At the ML-r2SCAN+rVV10 with HSE06 band edges level, monolayer SnSe on PdTe2 (remark: this method failed a lab check) shows an n-type barrier height of 1.09 eV. At the ML-r2SCAN+rVV10 with HSE06 band edges level, the Pb(110)/1L-MoSSe (S side down) junction (remark: this method failed a lab check) shows an n-type barrier height of 0.22 eV. According to ML-r2SCAN+rVV10 with HSE06 band edges, the Fe(110)/1L-ZrS3 junction (remark: this method failed a lab check) has an n-type barrier height of 0.09 eV. At the ML-r2SCAN+rVV10 with HSE06 band edges level, the NbC(100)/1L-MoTe2 junction (remark: this method failed a lab check) shows an n-type barrier height of 0.25 eV. According to ML-r2SCAN+rVV10 with HSE06 band edges, monolayer MoSSe (Se side down) on VS2 (remark: this method failed a lab check) has an n-type barrier height of 1.66 eV. According to ML-r2SCAN+rVV10 with HSE06 band edges, the Cd(10-10)/1L-ZrNCl junction (remark: this method failed a lab check) has an n-type barrier height of 0.16 eV. At the ML-r2SCAN+rVV10 with HSE06 band edges level, the Sc(10-10)/1L-SnSe2 junction (remark: this method failed a lab check) shows an n-type barrier height of 0.27 eV. According to ML-r2SCAN+rVV10 with HSE06 band edges, the ZrTe2/1L-PdSe2 junction (remark: this method failed a lab check) has an n-type barrier height of 1.29 eV. At the ML-r2SCAN+rVV10 with HSE06 band edges level, the IrTe2/1L-MoSi2N4 junction (remark: this method failed a lab check) shows an n-type barrier height of 1.37 eV. At the ML-r2SCAN+rVV10 with HSE06 band edges level, the Ru(10-11)/1L-MoSi2N4 junction (remark: this method failed a lab check) shows an n-type barrier height of 0.09 eV. At the ML-r2SCAN+rVV10 with HSE06 band edges level, the VN(100)/1L-Bi2Se3 junction (remark: this method failed a lab check) shows an n-type barrier height of -0.87 eV. At the ML-r2SCAN+rVV10 with HSE06 band edges level, the TiSe2/1L-PtS2 junction (remark: this method failed a lab check) shows an n-type barrier height of 1.18 eV.